Estimated by a model fitted to DFT

At the estimated r2SCAN+rVV10 level, VRh3(100)/NbGa3(101) shows a work per unit area to separate the interface into two free surfaces of 4.23 J/m2.
According to estimated r2SCAN+rVV10, Fm-3m Cu(110) on Pnma SrCaGe(100) (remark: this method failed a lab check: work of separation) has a work per unit area to separate the interface into two free surfaces of 1.68 J/m2.